According to ML-r²SCAN+U, LiInLu4S8 [F-43m] has an estimated Eg of 1.40 eV. At the ML-hybrid DFT (HSE06) level, YO(AsO3) [Pcca] shows an electronic part of the relative permittivity (εel) of 3.21. At the ML-r²SCANh level, BaPdV2O8 [P-3] shows a static εr of 11.8. At the ML-r²SCAN+rVV10 with HSE06 band edges level, the hydrogen interstitial (H_{i}) in aluminum antimonide (AlSb) [P63mc] (in the growth that favours it most) (remark: further charges may be stable) shows a formation energy (EF = Eg/2) of 1.52 eV. According to ML-RPBE, the (100) surface of Ti4Bi3 [I-43d] has an energy of adsorption of CH3 (GGA-RPBE) of 0.17 eV. At the ML-DFT (r2SCAN) level, the (010) surface of CuMg2AlSe4 [Cm] shows a surface formation energy of 0.45 J/m^2. At the ML-r²SCAN+U level, In2NbMoO6 [C2/m] shows a bulk modulus of 110 GPa. At the ML-DFT (r2SCAN) level, a BaZn3AlGaO7(21-30) slab [P63mc] (from the bulk band edges) shows an ionization energy of 6.29 eV. At the ML-r²SCAN with HSE06's shift level, amorphous Cu91Nb9 oxide (remark: a learned potential made the glass; this method failed a lab check) shows an estimated Tauc gap energy ET of 3.33 eV. According to ML-DFT (r2SCAN), the interface between Pb3Ca and amorphous Al2O3, with 7 interfacial O atoms per nm² (remark: a learned potential made the glass) has an unrelaxed work of separation of 2.69 J/m^2. According to ML-PBEsol+U, on the structure from r²SCAN+U, Ga2MoO6 [Pbcn] has an electronic part of the relative permittivity (εel) of 6.35. At the ML-G0W0 with spin-orbit coupling level, ordered Zn0.2Mg0.8Te [I-4] shows an estimated Eg of 3.54 eV. According to ML-DFT (r2SCAN), the (001) surface of Ba2RhSb [Amm2] has a WF of 1.81 eV. According to ML-r²SCAN+rVV10, Ga7Ir8Rh3S27 [P-1] has an effective mass (holes) of 1.68 mₑ. According to ML-DFT (r2SCAN), SrGaS3 [P-1] has a formation enthalpy of -1.38 eV per atom. According to ML-DFT (r2SCAN), Fe-Hf-Zr glass (12 at.% Hf and 10 at.% Zr, balance Fe) (remark: a learned potential made the glass; the modulus is about 15% above a fully relaxed glass's) has an elastic modulus (E) of 123 GPa. According to ML-r²SCAN+U, a Ba2CuMoO6(110) slab [Fm-3m] has an ionization energy of 5.75 eV. According to an ML model of a learned potential, amorphous silicon lanthanum scandium oxide (La/(Si+La+Sc) = 0.19, Sc/(Si+La+Sc) = 0.11) has a density (d) of 3.19 g/cm^3. According to ML-r²SCAN+rVV10, bilayer BiSeBr (remark: this method failed a lab check) has a work of adhesion (Wad) of 0.233 J/m^2. At the ML-r²SCAN+rVV10 level, C22H26F4I2N4O2 [P-1] shows an effective mass (holes) of 8.2 mₑ. At the ML-DFT (r2SCAN) level, Ca2Ni2Ta2O9 [P-3c1] shows a rigidity modulus of 61 GPa. At the ML-r²SCAN+rVV10 level, amorphous scandium hafnium aluminum oxide (Hf/(Sc+Hf+Al) = 0.3, Al/(Sc+Hf+Al) = 0.07) (remark: a learned potential made the glass) shows a mass per unit volume of 5.75 g/cm^3. According to ML-DFT (r2SCAN), GdPdZn [Pnma] has a plasma energy of 3.74 eV. At the ML-r²SCAN+rVV10 with HSE06 band edges level, Au(111) on SnO2(100) (rutile structure) shows a Schottky barrier to the conduction band of -0.34 eV.